Estimated by a model fitted to DFT

According to surrogate r2SCAN+rVV10, rock salt-structured KCl(110) with a CuZn(110) overlayer (remark: this method failed a lab check: a work of adhesion's change between two substrates) has a work of separation of 0.4 J/m2.
According to surrogate r2SCAN+rVV10, a film of P2₁/c Co₂Al₉(101) on P6₃/mmc Lu(101̄1) has a work of separation of 3.4 J/m2.
According to surrogate r2SCAN+rVV10, Pmmn Cu3Sn(001) on P42/mnm MnO2(101) (remark: this method failed a lab check: work of separation) has a work of separation of 1.6 J/m2.
At the surrogate r2SCAN+rVV10 level, a film of Fd3̄m Ge(100) on Pm3̄m K₃OI(100) shows a work of separation of 1.6 J/m2.
According to surrogate r2SCAN+rVV10, CrB-structured YSi(010) with a Pt₃Sn(111) overlayer (remark: this method has passed no lab check, and failed one on pairs that react) has a work of separation of 2.9 J/m2.
According to surrogate r2SCAN+rVV10, Fm-3m Pt(100) on P63/mmc LiNbO2(0001) (remark: this method failed a lab check: work of separation) has a work of separation of 1.5 J/m2.
According to surrogate r2SCAN+rVV10, a film of I4/m Ti₄O₅(100) on Im3̄m Mo(100) has a work of separation of 3.4 J/m2.
According to surrogate r2SCAN+rVV10, a film of Pm3̄m HfIr₃(110) on I4̄2d MgGeAs₂(100) (remark: this method failed a lab check: work of separation) has a work of separation of 3.4 J/m2.